Throughout this document, values are a machine-learned model's estimates of what the named functional would produce, not calculations or measurements. Some random noise has been added.

For Ge containing the Li_i defect attached to a complex of one vacancy and one N on adjoining lattice sites, the capture energy (drop in energy on adding one neutral interstitial to the neutral cluster) at the ML-estimated HSE06 level of theory is 2.5 eV.
The pairing energy (isolated neutral defects minus neutral pair, positive if bound) that ML-estimated HSE06 assigns to Zr at a site normally held by Ge with Bi on the Ge sublattice as its nearest neighbour in Ge is 1.6 eV.
With exchange and correlation described by ML-estimated HSE06, the total cluster binding energy for a monovacancy with three Al and one Te substituted in its first shell in silicon (remark: all defects neutral) is about 6.3 eV.
For the complex formed when a single Na interstitial joins a vacancy whose nearest neighbours include two Sb in silicon, we find the ML-estimated HSE06 interstitial detachment energy (cost of moving the added interstitial far from the cluster, all species neutral) to be about 1.9 eV.
